Rough figures, taken from calculations and perturbed at random

{"compound": "hcp Ru", "system": "Zr_Ru with a neighbouring V_Ru", "method": "approximate r2SCAN", "migration enthalpy (in all three dimensions) [eV]": 2.85}
{"compound": "Mo", "space_group": "Im-3m", "system": "interstitial B, bcc", "method": "approximate r2SCAN", "migration barrier (in all three dimensions) [eV]": 0.93}
{"compound": "SnO", "space_group": "P4/nmm", "system": "Pd atom at an interstitial site with charge 0, tetragonal", "method": "approximate r2SCAN", "migration barrier (within the (0 0 1) plane) [eV]": 0.92}
{"compound": "wurtzite AlN", "system": "W on interstitial sites in charge state +2, unpaired electrons: 2", "method": "approximate HSE06", "migration barrier (within the (0 0 1) plane) [eV]": 1.71}
{"compound": "HfO2", "space_group": "P21/c", "system": "interstitial Mg diffusion, monoclinic, charge +2", "method": "approximate r2SCAN", "migration barrier (within the (-1 0 2) plane) [eV]": 2.85}
{"compound": "TiN", "system": "Zr_Ti bound to a nearest-neighbour Ti vacancy, rock-salt", "method": "approximate r2SCAN", "activation energy for migration (in all three dimensions) [eV]": 4.53}
{"compound": "rutile SnO2", "system": "interstitial F atoms in charge state -1", "method": "approximate r2SCAN", "rate-limiting migration barrier (along [0 0 1]) [eV]": 0.12}
{"compound": "CaF2", "system": "Be interstitial with charge +2, fluorite-type", "method": "approximate HSE06", "migration enthalpy (in all three dimensions) [eV]": 1.39}
{"compound": "bulk 2H-WS2", "system": "C interstitial, q = 0", "method": "approximate HSE06", "activation energy for migration (within the (0 0 1) plane) [eV]": 2.66}
{"compound": "diamond", "system": "interstitial Ni, q = 0", "method": "approximate HSE06", "migration barrier (in all three dimensions) [eV]": 0.76}
{"compound": "La2O3", "system": "diffusing Sn interstitials in charge state +4, hexagonal", "method": "approximate HSE06", "migration barrier (within the (0 0 1) plane) [eV]": 1.39}
{"compound": "AlAs", "space_group": "F-43m", "system": "mobile interstitial Mn carrying total charge +2, zinc-blende, unpaired electrons: 5", "method": "approximate r2SCAN", "migration barrier (in all three dimensions) [eV]": 0.79}
{"compound": "SiC", "space_group": "F-43m", "system": "interstitial nickel diffusion, 3C, charge 0", "method": "approximate r2SCAN", "long-range migration barrier (in all three dimensions) [eV]": 2.89}
{"compound": "YF3", "space_group": "Pnma", "system": "Sn migration by the interstitial mechanism, orthorhombic, charge 0", "method": "approximate r2SCAN", "activation energy for migration (along [0 1 0]) [eV]": 0.51}
{"compound": "WSe2", "space_group": "P63/mmc", "system": "chromium migration by the interstitial mechanism, bulk 2H, charge +1, unpaired electrons: 5", "method": "approximate r2SCAN", "rate-limiting migration barrier (within the (0 0 1) plane) [eV]": 0.64}
{"compound": "In2O3", "system": "interstitially diffusing Mn, q = +3, bixbyite, unpaired electrons: 4", "method": "approximate r2SCAN", "remark": "r2SCAN's barrier changed by +0.40 eV from the smaller supercell to the larger, so it may not be converged in the cell's size", "long-range migration barrier (in all three dimensions) [eV]": 0.69}
{"compound": "zircon, ZrSiO4", "system": "substitutional Cl on the O sublattice diffusing with a O vacancy with charge +3", "method": "approximate r2SCAN", "rate-limiting migration barrier (in all three dimensions) [eV]": 3.29}
{"compound": "ZnS", "space_group": "F-43m", "system": "mobile interstitial Co, q = +2, zinc-blende, unpaired electrons: 3", "method": "approximate r2SCAN", "migration enthalpy (in all three dimensions) [eV]": 0.46}
{"compound": "BN", "space_group": "F-43m", "system": "Ca migration by the vacancy mechanism, zinc-blende, on B's site, paired with a vacancy of B, charge -4", "method": "approximate r2SCAN", "kinetic barrier to long-range diffusion (in all three dimensions) [eV]": 3.77}
{"compound": "ZnSe", "space_group": "F-43m", "system": "vacancy-mediated tin diffusion, zinc-blende, on Zn's site, paired with a vacancy of Zn, charge 0", "method": "approximate r2SCAN", "migration enthalpy (in all three dimensions) [eV]": 0.8}
{"compound": "BAs", "system": "Al in interstitial configuration in the +3 charge state, zinc-blende", "method": "approximate r2SCAN", "diffusion barrier (in all three dimensions) [eV]": 1.63}
{"compound": "ZrO2", "space_group": "P21/c", "system": "interstitial Ni atoms, q = +2, monoclinic", "method": "approximate HSE06", "remark": "At the highest saddle the closed shell isn't the lowest electronic state; If the spin changes on the way, to 2 unpaired electrons, the barrier in r2SCAN could be as low as 3.06 eV; If the spin changes on the way, to 2 unpaired electrons, the barrier in HSE06 could be as low as 2.79 eV", "activation energy for migration (within the (1 0 0) plane) [eV]": 4.03}
{"compound": "TaN", "system": "vacancy-assisted Co on Ta sites (with V_Ta), WC-type", "method": "approximate r2SCAN", "activation energy for migration (within the (0 0 1) plane) [eV]": 2.25}
{"compound": "MgO", "space_group": "Fm-3m", "system": "S hopping via vacancies, rock-salt, on O's site, paired with a vacancy of O, charge 0", "method": "approximate HSE06", "migration barrier (in all three dimensions) [eV]": 5.18}
{"compound": "GeO2", "system": "In(i) carrying total charge +3, α-quartz", "method": "approximate r2SCAN", "migration enthalpy (along [0 0 1]) [eV]": 0.03}
{"compound": "wurtzite ZnO", "system": "S_O–V_O complex, q = 0", "method": "approximate HSE06", "remark": "In r2SCAN, at the highest saddle, a mostly filled level lies 0.18 eV above the host's conduction edge, so with that method's gap the defect may not hold this charge there", "diffusion barrier (within the (0 0 1) plane) [eV]": 3.12}
{"compound": "InP", "space_group": "F-43m", "system": "vacancy-mediated beryllium diffusion, zinc-blende, on In's site, paired with a vacancy of In, charge -4", "method": "approximate r2SCAN", "remark": "The guest and the vacancy have formal charges of one sign, so they may repel, and be kept together only by the definition", "activation energy for migration (in all three dimensions) [eV]": 1.67}
{"compound": "SrTiO3", "system": "Ga atom at an interstitial site with charge +3, tetragonal", "method": "approximate HSE06", "energy barrier for diffusion (excluding formation) (in all three dimensions) [eV]": 0.04}
{"compound": "SiGe", "system": "Cu on interstitial sites, q = 0, ordered zinc-blende, unpaired electrons: 1", "method": "approximate r2SCAN", "remark": "At the lowest form or the saddle a carrier is only weakly bound, and spreads over much of the supercell; The lowest form's or the saddle's largest moves, in the smaller cell and then in HSE06, add up to over 0.8 Å, so HSE06's value is less sure", "kinetic barrier to long-range diffusion (in all three dimensions) [eV]": 0.28}
{"compound": "Ge", "space_group": "Fd-3m", "system": "Sn in interstitial configuration, q = 0, diamond-cubic", "method": "approximate r2SCAN", "remark": "The lowest form's or the saddle's largest moves, in the smaller cell and then in HSE06, add up to over 0.8 Å, so HSE06's value is less sure", "migration energy (in all three dimensions) [eV]": 0.82}
{"compound": "Cu2O", "space_group": "Pn-3m", "system": "mobile interstitial Br [+1], cuprite", "method": "approximate r2SCAN", "remark": "The lowest form's or the saddle's largest moves, in the smaller cell and then in HSE06, add up to over 0.8 Å, so HSE06's value is less sure; At the lowest form the closed shell isn't the lowest electronic state; In r2SCAN, at the lowest form, the triplet lies only +0.01 eV from the closed shell before it relaxes, and no path was calculated in it", "activation energy for migration (in all three dimensions) [eV]": 0.38}